# Neural-network predictions for known or invented materials

Compound, Symmetry, Theory, Remark, Result
amorphous Sb16Ge15Se69, -, ML-r2SCAN+rVV10, a learned potential made the glass, density 4.6 g/cm³
(100) Ba35O36Pd surface, Amm2, ML-r2SCAN, -, ionization energy 2.5 eV
La3Co2CuGe5, I-4m2, ML-HSE06, -, predicted band gap 0.0 eV
CsTlMo2O8, P-3m1, ML-r2SCAN, without LO-TO splitting, highest zone-center phonon 982 cm⁻¹